ML estimates for possibly hypothetical materials (not first-principles results)

hexagonal Y3BeVS7 in P63, #173, 300 K by ML-r²SCAN => lattice thermal conductivity κ_l in the absence of isotopic disorder 2.1 W/m·K
B4As3Sb in P-4m2, temperature: 300 by ML-r²SCAN => r2SCAN-BTE orientationally averaged lattice thermal conductivity at 300 K in the isotopically pure limit 221 W/m·K
orthorhombic ScSbO4 in Cmcm, #63, 300 K by ML-r²SCAN => lattice thermal conductivity κ_l in the absence of isotopic disorder 21 W/m·K
tetragonal Na2PdCl4 (sodium tetrachloropalladate) in P4/mmm, #123, 300 K by ML-r2SCAN+rVV10 => lattice thermal conductivity κ_l in the absence of isotopic disorder 1.4 W/m·K
monoclinic CsLiUSb2S6 in P21, #4, 300 K by ML-r2SCAN+rVV10 => lattice thermal conductivity κ_l in the absence of isotopic disorder 0.7 W/m·K
orthorhombic Ba2Fe2O5 (dibarium ferrite) in Pnma, #62, 300 K by ML-r2SCAN+U => lattice thermal conductivity κ_l in the absence of isotopic disorder 2.4 W/m·K
triclinic Na2Sr2Si5O13 in P-1, #2 by ML-r²SCAN => r2SCAN-BTE orientationally averaged lattice thermal conductivity at 300 K in the isotopically pure limit 1.5 W/m·K
TaNiAl in F-43m, at 300 K by ML-r²SCAN => lattice thermal conductivity κ_l in the absence of isotopic disorder 35 W/m·K
tetragonal AgGaSe2 (silver gallium selenide) in I-42d, #122 by ML-r2SCAN+rVV10 => r2SCAN-BTE orientationally averaged lattice thermal conductivity at 300 K in the isotopically pure limit 0.7 W/m·K
monoclinic Sb2PdO6 in C2/m, #12, 300 K by ML-r2SCAN+U+rVV10 => lattice thermal conductivity κ_l in the absence of isotopic disorder 31 W/m·K
triclinic V3Sb(PO4)6 in P1, #1 by ML-r²SCAN => r2SCAN-BTE orientationally averaged lattice thermal conductivity at 300 K in the isotopically pure limit 2.4 W/m·K
cubic ordered Cs1.5Rb0.5Te in Fm-3m, #225, 300 K by ML-r2SCAN+rVV10 => lattice thermal conductivity κ_l in the absence of isotopic disorder 0.8 W/m·K